Machine-learning estimates, not calculations

Oxygen hopping via vacancies in AlAs in F-43m (zinc-blende, on As's site, paired with a vacancy of As, charge -2) was studied in surrogate HSE06, where its activation energy for migration equals 2.76 eV.
Within ML-predicted r2SCAN, Y migration by the vacancy mechanism in SnO2 in P42/mnm (rutile, on Sn's site, paired with a vacancy of Sn, charge -5) is found to have a rate-limiting migration barrier of 2.74 eV.
Ni interstitial in charge state +3 in Al2O3 (corundum) was studied in estimated HSE06, where its hopping barrier for long-range diffusion equals 3.22 eV.
Within estimated r2SCAN, the Y_Ti-V_Ti pair, q = -5 in anatase TiO2 is found to have a diffusion barrier of 2.25 eV.
Within ML-predicted HSE06, S hopping via vacancies in BeO in P63mc (wurtzite, on O's site, paired with a vacancy of O, charge +2) is found to have an energy barrier for diffusion (excluding formation) of 3.4 eV.
Interstitial Ti atoms with charge +1 in SiC in F-43m (3C) was studied in ML-r2SCAN, where its migration barrier equals 2.53 eV.
Within surrogate HSE06, the +1 state of Br_O bound to a nearest-neighbour O vacancy in Ga2O3 in C2/m (β-phase) is found to have a migration barrier of 3.89 eV.
Within ML-estimated r2SCAN, Zn migration by the interstitial mechanism in SrTiO3 in I4/mcm (tetragonal, charge +3) is found to have a kinetic barrier to long-range diffusion of 1.35 eV.